Machine-learning estimates (not simulated directly):

| Formula | Symmetry | Case | Method | Remark | Result |
|---|---|---|---|---|---|
| a-Ga₀.₁₃Sb₀.₂₅Se₀.₀₆S₀.₅₆ | - | - | ML-r2SCAN with HSE06's shift | a learned potential made the glass; this method failed a lab check | predicted optical band gap (Tauc) 1.7 eV |
| (10-10)-oriented Gd₂I₂P surface | P-3m1, No. 164 | - | ML-r2SCAN+D4 | - | work function Φ 3.7 eV |
| NiCo3Sn6Te6 | P1 | (-112) surface | an ML model of the study of adsorption in HSE06 (starting from r2SCAN's structures) | - | S adsorption energy (HSE06) -0.4 eV |
| intermetallic Ni₃Bi₃Pt₁₀ | R3m, No. 160 | - | ML-DFT-r2SCAN | - | shear modulus μ 53 GPa |
| amorphous Fe₀.₈₁Co₀.₀₉P₀.₁ alloy | - | - | ML-DFT-r2SCAN | a learned potential made the glass; the modulus is about 15% above a fully relaxed glass's | Young modulus 147 GPa |
| amorphous ZrO₂/SbTi interface | - | - | ML-DFT-r2SCAN | a learned potential made the glass; this method failed a lab check | effective work function 3.9 eV |
| Al4Cd2Sn2Te5Se5 | Pmm2 | - | ML-DFT-HSE06 | - | predicted band gap Eg 1.3 eV |
| a-Ta₀.₄₈Si₀.₃₇Ti₀.₀₉Ga₀.₀₆O₂.₂₁ | - | - | ML-r2SCAN+rVV10 | a learned potential made the glass | E_form -3.0 eV atom⁻¹ |
| AuGd₂O₇Sb | Imma, No. 74 | - | ML-DFT-r2SCAN | - | shear modulus μ 83 GPa |
| a-Ta₀.₇₁Ba₀.₁₂Zr₀.₁Ge₀.₀₇O₂.₂₃₅ | - | - | ML-DFT-r2SCAN | a learned potential made the glass | static dielectric constant ε0 18 |
| NaAlCr₂O₈ (sodium aluminum chromium oxide) | C2/m, No. 12 | (11-2) face, from the bulk band edges | ML-DFT-HSE06 | - | valence band maximum below the vacuum level 9.0 eV |
| LaBiRuO5 | P-1 | Ag on O's site | ML-DFT-HSE06 | further charges may be stable | donor level (0/+1) above Ev 1.0 eV |
| Be₆Ge₂NaSr | Pmc2₁, No. 26 | - | ML-DFT-r2SCAN | - | intrinsic resistivity at 300 K 23 uOhm cm |
| Mg3ZnSb2N6 | P21 | - | ML-r2SCAN+rVV10 | - | electron effective mass m* 0.23 m_0 |
| intermetallic LaCoRu₂Be₂ | Cmmm, No. 65 | - | ML-DFT-r2SCAN | - | predicted band gap Eg 0.0 eV |
| a-Hf₀.₄₄Zr₀.₂₇Si₀.₁₈Al₀.₁₁O₁.₉₄₅ | - | - | ML-r2SCAN+rVV10 | a learned potential made the glass | E_form -3.5 eV atom⁻¹ |